Task: estimate the ML-r2SCAN+rVV10 with HSE06 band edges result for the Se vacancy (V_Se) in Bi₂S₂Se in P31m (in the growth that favours it most) (remark: further charges may be stable).
Answer: ΔHf (EF = E_VBM + Eg/2) 0.5 eV